Crystal & Symmetry & System & Method & Remark & Result \\
\hline
tetragonal AgLuS₂ & I4₁/amd, #141 & - & ML-r2SCAN & - & static dielectric constant κ 21.1 \\
amorphous Nb53Ba47 oxide & - & - & ML-r2SCAN+rVV10 & a learned potential made the glass & mass per unit volume 4.92 g/cm³ \\
tetragonal AlInP₃ & I4₁22, #98 & C-for-P substitution (C(P)) & ML-HSE06 & further charges may be stable & trap level E_t − E_v (+/0) 0.28 eV \\
monoclinic Cl₄InMnRb & P2₁/m, #11 & - & ML-r2SCAN+U & - & formation enthalpy -1.59 eV/atom \\
NbB₂ (101̄1) (P6/mmm)/TiO₂ (100) (P4₂/mnm) interface & - & - & ML-r2SCAN+rVV10 with HSE06 band edges & this method failed a lab check & Schottky barrier to the conduction band 0.48 eV \\
InAs/InAs₀.₄₃₇₅P₀.₅₆₂₅ heterojunction, coherently strained to (001)-oriented GaSb & - & - & ML-HSE06 + SOC & this method failed a lab check & conduction band step from InAs to InAs₀.₄₃₇₅P₀.₅₆₂₅ 0.27 eV \\
monoclinic BaO₁₂Sr₃Zr₄ & Pm, #6 & T = 300 K & ML-r2SCAN & - & lattice thermal conductivity without isotope scattering 2.82 W m⁻¹ K⁻¹ \\
monoclinic Al₂Ca₂Se₅ & C2, #5 & - & ML-r2SCAN+rVV10 & - & bulk modulus K 35.4 GPa \\
AlGaAs₂ (112) (P4̄m2) [zincblende (110)] with a P (010) (Cmce) overlayer & - & - & ML-r2SCAN+rVV10 with HSE06 band edges & - & valence band step from AlGaAs₂ to P 0.80 eV \\
triclinic P₃RhSi₃ & P1, #1 & T = 300 K & ML-r2SCAN & - & lattice thermal conductivity without isotope scattering 33 W m⁻¹ K⁻¹ \\
C6H2CaO4S & Pbcm & - & ML-r2SCAN+rVV10 & - & bulk modulus K 37.5 GPa \\
Na2Nb2Se3S & P3m1 & - & ML-r2SCAN & - & effective mass of holes 0.76 mₑ \\